Learned estimates of DFT results for possibly hypothetical materials.

monolayer antimonene in contact with Sn(101)
functional: ML-r2SCAN+rVV10
unrelaxed work of separation: 0.44 J/m²

monolayer arsenene in contact with Bi(0001)
functional: ML-r2SCAN+rVV10
unrelaxed work of separation: 0.30 J/m²

monolayer GaSe in contact with TaS$_{2}$
functional: ML-r2SCAN+rVV10
unrelaxed work of separation: 0.26 J/m²

monolayer ZrNCl on PtTe
functional: ML-r2SCAN+rVV10
unrelaxed work of separation: 0.23 J/m²

monolayer ZrS2 on PdTe2
functional: ML-r2SCAN+rVV10
unrelaxed work of separation: 0.26 J/m²

monolayer BiOCl in contact with CoSi$_{2}$(110)
functional: ML-r2SCAN+rVV10
unrelaxed work of separation: 0.27 J/m²

monolayer PtTe2 on TiS2
functional: ML-r2SCAN+rVV10
unrelaxed work of separation: 0.31 J/m²

monolayer HfS2 on TiC(100)
functional: ML-r2SCAN+rVV10
unrelaxed work of separation: 0.53 J/m²

monolayer Sb$_{2}$Te$_{3}$ in contact with Zn(0001)
functional: ML-r2SCAN+rVV10
unrelaxed work of separation: 0.49 J/m²

monolayer PtS$_{2}$ in contact with Pd(111)
functional: ML-r2SCAN+rVV10
unrelaxed work of separation: 1.75 J/m²

monolayer antimonene in contact with Cu(110)
functional: ML-r2SCAN+rVV10
unrelaxed work of separation: 1.31 J/m²

monolayer MoSSe (Se side down) in contact with Ti$_{3}$C$_{2}$Cl$_{2}$
functional: ML-r2SCAN+rVV10
unrelaxed work of separation: 0.29 J/m²

monolayer PdSe2 on VN(100)
functional: ML-r2SCAN+rVV10
unrelaxed work of separation: 0.94 J/m²

monolayer Bi$_{2}$Se$_{3}$ in contact with NiSi$_{2}$(110)
functional: ML-r2SCAN+rVV10
unrelaxed work of separation: 0.42 J/m²

monolayer PdSe$_{2}$ in contact with Ir(111)
functional: ML-r2SCAN+rVV10
unrelaxed work of separation: 2.70 J/m²

monolayer ZrNCl on TaN(110)
functional: ML-r2SCAN+rVV10
unrelaxed work of separation: 1.57 J/m²